Surrogate-model predictions

[surrogate HSE06 hybrid DFT] A-La2O3, F_{i}-Sr_{La} complex (remark: shallow levels aren't counted): (-/2-) charge transition level above the VBM = 1.15 eV
[surrogate HSE06 hybrid DFT] ZB InP, Zn_{In}-Nb_{In} complex (remark: shallow levels aren't counted): (0/-) charge transition level above the VBM = 1.31 eV
[surrogate HSE06 hybrid DFT] diamond cubic Si [Fd-3m], Ag on Si's site next to Zn on Si's site (remark: shallow levels aren't counted): (+/0) charge transition level above the VBM = 0.09 eV
[estimated HSE06 hybrid DFT] tetragonal SrTiO3, Zr_{Ti}-I_{O} complex (remark: shallow levels aren't counted): (4+/3+) charge transition level above the VBM = 0.51 eV
[ML-estimated HSE06 hybrid DFT] monoclinic HfO2 [P2_1/c, no. 14], Ti_{Hf}-Ta_{Hf} complex (remark: shallow levels aren't counted): (-/2-) charge transition level below the CBM = 0.41 eV
[estimated HSE06 hybrid DFT] alpha-quartz SiO2 [P3_221, no. 154], Te_{O}-Sc_{Si} complex: binding energy of the complex for neutral pair from neutral constituents (positive means attraction) = 2.88 eV
[ML-r2SCAN meta-GGA] bixbyite Sc2O3 [Ia-3, no. 206], tantalum interstitial migration, +2 charge state: migration barrier = 2.24 eV
[ML-estimated HSE06 hybrid DFT] anatase TiO2 [I41/amd], Mn on Ti's site next to N on O's site (remark: shallow levels aren't counted): (5+/4+) charge transition level above the VBM = 1.62 eV
[ML-estimated HSE06 hybrid DFT] CuAu-I ordered InGaAs2, Zn_{Ga}-B_{In} complex, ordered arrangement of the alloy atoms: binding energy of the complex for EF = Ev + Eg/2 (positive means attraction) = 0.04 eV
[ML-estimated HSE06 hybrid DFT] α-Al2O3 [R-3c, no. 167], N_{i}-Fe_{Al} complex: binding energy of the complex for Fe_{Al}^0 + N_{i}^0 -> (Fe_{Al}–N_{i})^0 (positive means attraction) = 0.78 eV
[ML-predicted r2SCAN meta-GGA] Cu2O [Pn-3m], Pd migration by the interstitial mechanism, cuprite, charge +2: migration barrier = 0.75 eV
[surrogate HSE06 hybrid DFT] 2H-MoS2 [P6_3/mmc, no. 194], Na_{i}-Re_{Mo} complex: binding energy of the complex for Re_{Mo}^0 + Na_{i}^+ + e⁻ -> (Re_{Mo}–Na_{i})^0 (positive means attraction) = -0.04 eV
[estimated HSE06 hybrid DFT] bixbyite In2O3, F_{i}-As_{O} complex: binding energy of the complex for n-type limit, EF = Ec (positive means attraction) = -0.04 eV
[ML-estimated HSE06 hybrid DFT] zinc-blende ZnSe [F-43m], La on Zn's site next to La on Zn's site (remark: shallow levels aren't counted): (2+/+) charge transition level above the VBM = 2.36 eV
[ML-HSE06 hybrid DFT] HfZrO4 [Pc, no. 7], Mg_{Hf}-B_{Hf} complex, ordered arrangement of the alloy atoms: binding energy of the complex for neutral pair from neutral constituents (positive means attraction) = 1.63 eV
[ML-HSE06 hybrid DFT] β-Si3N4 [P63/m], In on Si's site next to P on N's site (remark: shallow levels aren't counted): (-/3-) charge transition level above the VBM = 5.64 eV
[estimated HSE06 hybrid DFT] m-ZrO2, C_{i}-Cl_{O} complex: binding energy of the complex for Fermi level at the host's own trapped hole's level (positive means attraction) = -1.08 eV
[ML-predicted HSE06 hybrid DFT] HfSiO4 [I4_1/amd, no. 141], C_{i}-Sn_{Hf} complex (remark: shallow levels aren't counted): (0/-) charge transition level above the VBM = 4.39 eV
[estimated HSE06 hybrid DFT] rhombohedral LaAlO3 [R-3c], Mg on La's site next to W on La's site: binding energy of the complex for Mg_{La}^- + W_{La}^- -> (Mg_{La}–W_{La})^2- (positive means attraction) = 0.11 eV
[estimated HSE06 hybrid DFT] alpha-GaN, v_{N}-Hf_{Ga} complex: binding energy of the complex for EF = Ev + Eg/2 (positive means attraction) = -0.57 eV
[ML-HSE06 hybrid DFT] zinc-blende SiGe [F-43m], vanadium (V, which isn't a vacancy) on Ge's site next to interstitial N, an ordered alloy: binding energy of the complex for neutral pair from neutral constituents (positive means attraction) = 1.76 eV
[ML-predicted HSE06 hybrid DFT] B3 AlAs, Cr_{i}-Be_{Al} complex (remark: shallow levels aren't counted): (+/0) charge transition level above the VBM = 0.8 eV
[ML-predicted HSE06 hybrid DFT] rutile SnO2 [P42/mnm], C on O's site next to F on O's site (remark: shallow levels aren't counted): (5+/3+) charge transition level below the CBM = 1.73 eV
[estimated HSE06 hybrid DFT] α-Ge, N_{i}-Sn_{Ge} complex (remark: shallow levels aren't counted): (+/0) charge transition level above the VBM = 0.29 eV